crystal	space group	case	theory	remark	result
NaRbPuI6	P-31c	-	ML-DFT-HSE06	-	predicted band gap 1.45 eV
Ba2CrN3	Cmce	(001) surface	ML-DFT-r2SCAN	-	γ_surf 0.68 J/m^2
crystalline MoAlN2 on amorphous ZrO2	-	-	ML-DFT-r2SCAN	a learned potential made the glass; this method failed a lab check	effective work function of the metal on the dielectric 3.65 eV
a-Si0.14As0.33Te0.53	-	-	ML-DFT-r2SCAN	a learned potential made the glass	zero-frequency dielectric constant 17.1
(30-34)-oriented Ag6Zn2Si surface	P-62m	-	an ML model of the study of adsorption in HSE06+D4 (starting from r2SCAN's structures)	-	Cl* adsorption energy ΔE_ads (hybrid DFT, HSE06+D4) -1.25 eV
(103)-oriented OsIr2 surface	I4/mmm	-	ML-r2SCAN+rVV10	-	work function φ 5.48 eV
amorphous Y36Si34B22Al8 oxynitride with 34% N	-	-	ML-DFT-r2SCAN	a learned potential made the glass	zero-frequency dielectric constant 11.3
Re3Mn	P-4m2	-	ML-DFT-r2SCAN	-	predicted band gap 0.00 eV
NbTe3O9	Cc	Te vacancy diffusion, ion charge: 2, path: the easiest	ML-r2SCAN on a learned potential's paths	-	activation barrier for hopping 1.63 eV
Al3C	P21/c	-	ML-DFT-r2SCAN	-	predicted band gap 0.00 eV
InAlAs (68.75% In)/GaSb interface, (001) orientation, at the in-plane lattice constant of InP	-	-	ML-HSE06+SOC	this method failed a lab check	CBO (second layer relative to the first layer) 0.62 eV
(001)-oriented CaMg2CdCl8 surface	I41/a	-	ML-r2SCAN+rVV10	-	γ_surf 0.30 J/m^2
(10-2)-oriented CoTaSi3 surface	P21/m	-	ML-DFT-r2SCAN	-	work function φ 4.67 eV
a-W0.48Zr0.4Hf0.12O2.48	-	-	ML-r2SCAN with HSE06's shift	a learned potential made the glass; this method failed a lab check	predicted optical gap E_opt from Tauc extrapolation 4.19 eV
OsO2 on AlN(0001)	-	-	ML-r2SCAN with HSE06 band edges	this method failed a lab check	E_c − E_F at the interface 3.79 eV
MoSeS	P-3m1	point defect Cl_Se	an ML model of the study of a defect (r2SCAN+rVV10, against HSE06's band edges)	further charges may be stable	defect formation energy (DFE) with E_F at the center of the band gap, under defect-favoring growth conditions 0.81 eV
CoNiBi	Pnma	-	ML-r2SCAN, quasi-harmonic to first order	-	α_V/3 at 300 K (r2SCAN) 17.7 ×10⁻⁶ K⁻¹
(110)-oriented MnTiSnO6 surface	P42nm	from the bulk band edges	ML-DFT-HSE06	-	ionization potential (IP) 8.43 eV
Ge9Se2	P-3m1	-	ML-r2SCAN+rVV10	-	shear modulus of elasticity 36.2 GPa
InS	R-3	-	ML-r2SCAN+rVV10	-	bulk modulus K 26.7 GPa
amorphous Hf74Ba26 oxide	-	-	ML-r2SCAN+rVV10	a learned potential made the glass	mass density (ρ) 8.04 g/cc
ML MoSSe (S side down)/NbSe2 interface	-	-	ML-r2SCAN+rVV10	-	unrelaxed work of separation W_sep 0.31 J/m^2
BaAu2VSe4	I222	-	ML-r2SCAN+rVV10	-	bulk modulus K 33.8 GPa
a-Ag0.15Ge0.35Te0.27Se0.23	-	-	ML-r2SCAN+rVV10	a learned potential made the glass	mass density (ρ) 5.74 g/cc